At the ML-DFT-HSE06 level, Dy2Mo2CoO10 (space group C2/c) (remark: 4f levels left out) shows an estimated energy band gap of 3.25 eV.
According to ML-DFT-HSE06, HgBa2TeO6 (space group R-3) has an estimated energy band gap of 1.64 eV.